Estimated by a model fitted to DFT

Si-I, interstitial Cr atom adjacent to an interstitial N atom by ML-HSE06 => binding energy (positive if they attract) (Cr_i(+1) + N_i(-1) → Cr_i–N_i(0)) 1.89 eV